A fitted model's guesses for possibly hypothetical materials.

Calculations on FeGaO5Ti (C2/c, monoclinic) with ML-r²SCAN shifted to the HSE06 gap yield a direct absorption onset at α = 10 μm⁻¹ of 4.09 eV.

With ML-r²SCAN shifted to the HSE06 gap, we obtain for C14H11N3S (C2, monoclinic) a direct absorption onset at α = 10 μm⁻¹ of 3.58 eV.

With ML-r²SCAN shifted to the HSE06 gap, we obtain for Li2Ba2PuO5 (C2/m) a direct absorption onset at α = 10 μm⁻¹ of 4.99 eV.

With ML-r²SCAN+rVV10 shifted to the HSE06 gap, we obtain for Ga2I8Mg (C2/m, monoclinic) a direct absorption onset at α = 10 μm⁻¹ of 3.62 eV.

Calculations on Bi2Li3O6Y (I-42m, tetragonal) with ML-r²SCAN shifted to the HSE06 gap with spin–orbit coupling yield a direct absorption onset at α = 10 μm⁻¹ of 3.10 eV.

With ML-r²SCAN+U shifted to the HSE06 gap, we obtain for NaBaGeH6 (P312) a direct absorption onset at α = 10 μm⁻¹ of 3.42 eV.

With ML-r²SCAN shifted to the HSE06 gap, we obtain for Bi2O12PdS4 (P21/c, monoclinic) a direct absorption onset at α = 10 μm⁻¹ of 4.48 eV.

Calculations on BaF4W (C2/m, monoclinic) with ML-r²SCAN+U shifted to the HSE06 gap yield a direct absorption onset at α = 10 μm⁻¹ of 5.50 eV.